Estimates for ideal, clean interfaces

R-3m Bi(01-12) on P42/mcm AgTaF6(110); surrogate r²SCAN+rVV10 (remark: this method failed a lab check: work of separation); work of separation 0.3 J/m²
hexagonal Na3P(0001) with a cubic SrF2(111) overlayer; surrogate r²SCAN+rVV10; work of separation 0.4 J/m²
cubic CdTe(100) with a monoclinic TaAs2(20-1) overlayer; surrogate r²SCAN+rVV10 (remark: this method failed a lab check: work of separation); work of separation 0.5 J/m²
hexagonal PbI2(0001) with a hexagonal Tc(0001) overlayer; surrogate r²SCAN+rVV10 (remark: this method failed a lab check: work of separation); work of separation 0.5 J/m²
Ir(001)/W2B(101); surrogate r²SCAN+rVV10 (remark: this method has passed no lab check, and failed one on pairs that react); work of separation 6.4 J/m²
cubic C(111) with a body-centered cubic Ta(110) overlayer; surrogate r²SCAN+rVV10 (remark: this method failed a lab check: work of separation); work of separation 6.1 J/m²
Pm-3m ZrIr3(111) on P213 PtAl(110); surrogate r²SCAN+rVV10; work of separation 3.8 J/m²
Sb(0001)/W-ended WC(0001); surrogate r²SCAN+rVV10 (remark: this method has passed no lab check, and failed one on pairs that react); work of separation 1.9 J/m²